Ta2Ti4O13 [C2/c]; ML-r2SCAN; modulus of rigidity: 85 GPa